Machine-learning estimates, not calculations

Task: estimate the surrogate r2SCAN+rVV10 result for the Tl(0001)/Nb₂C(0001) interface (remark: this method has passed no lab check, and failed one on pairs that react).
Answer: ideal work of separation 2.35 J m⁻²

Q: What does surrogate r2SCAN+rVV10 give for fcc Co(100) deposited on Pt₆Si₅(001)?
A: The ideal work of separation is 4.45 J m⁻².

Q: What does surrogate r2SCAN+rVV10 give for the Mo(110)/diamond-type C(111) interface (remark: this method failed its lab check)?
A: The ideal work of separation is 3.03 J m⁻².

Task: estimate the surrogate r2SCAN+rVV10 result for Mo₃Ge(110) deposited on SrTl(111).
Answer: ideal work of separation 2.49 J m⁻²

Q: What does surrogate r2SCAN+rVV10 give for Cs(110) deposited on LiBr(110) (remark: this method failed a lab check: work of separation)?
A: The ideal work of separation is 0.31 J m⁻².

Q: What does surrogate r2SCAN+rVV10 give for SnO₂(100) deposited on Bi₂Al₄O₉(010)?
A: The ideal work of separation is 0.31 J m⁻².

Q: What does surrogate r2SCAN+rVV10 give for CsAu(100) deposited on Ba₂MgWO₆(100)?
A: The ideal work of separation is 1.13 J m⁻².

Task: estimate the surrogate r2SCAN+rVV10 result for Im-3m Ta(110) on Fd-3m SrPd2(110).
Answer: ideal work of separation 3.47 J m⁻²

Task: estimate the surrogate r2SCAN+rVV10 result for TiSe(101̄0) deposited on Sr₂PdO₃(001) (remark: this method failed a lab check: work of separation).
Answer: ideal work of separation 0.36 J m⁻²

Task: estimate the surrogate r2SCAN+rVV10 result for P-3m1 TiSe2(0001) on Pnma ZrGe(001).
Answer: ideal work of separation 1.01 J m⁻²

Q: What does surrogate r2SCAN+rVV10 give for R-3m RbErO2(0001) on R-3m Al4C3(0001)?
A: The ideal work of separation is 0.3 J m⁻².

Q: What does surrogate r2SCAN+rVV10 give for Os(0001) on Ta2B(101) (CuAl2 structure) (remark: this method has passed no lab check, and failed one on pairs that react)?
A: The ideal work of separation is 5.32 J m⁻².

Task: estimate the surrogate r2SCAN+rVV10 result for Fm-3m Al(111) on R-3m KPrS2(10-14) (remark: this method failed a lab check: work of separation).
Answer: ideal work of separation 0.56 J m⁻²

Q: What does surrogate r2SCAN+rVV10 give for Ag(100) deposited on CaZn₂As₂(0001) (remark: this method failed a lab check: work of separation)?
A: The ideal work of separation is 1.29 J m⁻².

Q: What does surrogate r2SCAN+rVV10 give for Cs(111) deposited on TaO₂(100)?
A: The ideal work of separation is 0.95 J m⁻².

Task: estimate the surrogate r2SCAN+rVV10 result for BaHBr(001) deposited on SrMg₂N₂(0001).
Answer: ideal work of separation 0.29 J m⁻²

Task: estimate the surrogate r2SCAN+rVV10 result for W₂C(010) deposited on CoSi(111).
Answer: ideal work of separation 4.66 J m⁻²

Q: What does surrogate r2SCAN+rVV10 give for Pm-3m RuAl(100) on R-3m NaRhO2(0001) (remark: this method failed a lab check: work of separation)?
A: The ideal work of separation is 1.29 J m⁻².

Q: What does surrogate r2SCAN+rVV10 give for ZrC(100) deposited on LiRhO₂(101̄4) (remark: this method failed a lab check: work of separation)?
A: The ideal work of separation is 1.98 J m⁻².

Q: What does surrogate r2SCAN+rVV10 give for K(100) deposited on Na₂Te(110) (remark: this method failed a lab check: work of separation)?
A: The ideal work of separation is 0.29 J m⁻².

Q: What does surrogate r2SCAN+rVV10 give for Ti(0001) deposited on Co₂MnSn(100)?
A: The ideal work of separation is 5.33 J m⁻².

Q: What does surrogate r2SCAN+rVV10 give for P-3m1 PdTe2(0001) on R-3m Ge4As2Te7(0001) (remark: this method failed a lab check: work of separation)?
A: The ideal work of separation is 0.5 J m⁻².

Task: estimate the surrogate r2SCAN+rVV10 result for YSi(001) deposited on Co₂MnSi(110).
Answer: ideal work of separation 2.65 J m⁻²

Q: What does surrogate r2SCAN+rVV10 give for InTe(111) deposited on GaP(111)A (remark: this method failed a lab check: work of separation)?
A: The ideal work of separation is 1.21 J m⁻².

Q: What does surrogate r2SCAN+rVV10 give for I4/mcm Co2B(101) on Fm-3m CaF2(110) (remark: this method failed a lab check: work of separation)?
A: The ideal work of separation is 1.06 J m⁻².

Q: What does surrogate r2SCAN+rVV10 give for Pa(101) deposited on AuSn₄(001)?
A: The ideal work of separation is 2.49 J m⁻².

Task: estimate the surrogate r2SCAN+rVV10 result for Ba₂ZnBi₂(010) deposited on trigonal SiO₂(011̄1).
Answer: ideal work of separation 1.02 J m⁻²

Q: What does surrogate r2SCAN+rVV10 give for Sc₅Ge₃(0001) deposited on YOF(011̄2) (remark: this method failed a lab check: work of separation)?
A: The ideal work of separation is 1.45 J m⁻².

Q: What does surrogate r2SCAN+rVV10 give for BaTiF₆(011̄2) deposited on cubic CdSe(110)?
A: The ideal work of separation is 0.25 J m⁻².

Task: estimate the surrogate r2SCAN+rVV10 result for Im-3m Na(110) on R3m InSe(0001) (remark: this method failed a lab check: work of separation).
Answer: ideal work of separation 0.6 J m⁻²

Task: estimate the surrogate r2SCAN+rVV10 result for PdCoO₂(011̄2) deposited on ZnCl₂(110) (remark: this method failed a lab check: work of separation).
Answer: ideal work of separation 0.67 J m⁻²

Q: What does surrogate r2SCAN+rVV10 give for tetragonal MoO₂(101) deposited on ZrTe(101̄1)?
A: The ideal work of separation is 3.27 J m⁻².